Machine-learning estimates, not calculations

Q: What does surrogate HSE06 hybrid DFT give for the La-Li pair (La(Zr)–Li(Hf)) in ordered Hf0.5Zr0.5O2 (space group Pc, monoclinic) (ordered alloy phase)?
A: The binding energy of the complex (La(Zr)⁺ + Li(Hf)⁺ → (La(Zr)-Li(Hf))²⁺, positive if bound) is 1.44 eV.

Task: estimate the ML-HSE06 hybrid DFT result for the As-Sc pair (As(O)–Sc(In)) in bixbyite In2O3.
Answer: binding energy of the complex (E_F at midgap, positive if bound) 0.58 eV

Task: estimate the ML-predicted HSE06 hybrid DFT result for the H-Ni pair (H(i)–Ni(i)) in zinc-blende SiC.
Answer: binding energy of the complex (H(i)⁺ + Ni(i)⁰ → (H(i)-Ni(i))⁺, positive if bound) 0.72 eV

Q: What does ML-predicted HSE06 hybrid DFT give for the Ge-Se pair (Ge(La)–Se(O)) in A-type La2O3?
A: The binding energy of the complex (Ge(La)⁺ + Se(O)⁶⁺ → (Ge(La)-Se(O))⁷⁺, positive if bound) is 0.71 eV.